compound & space group & functional & mean linear CTE at 300 K [ppm/K] \\
\hline
platinum telluride PtTe5 & P-3m1 & ML-r2SCAN & 15.7 \\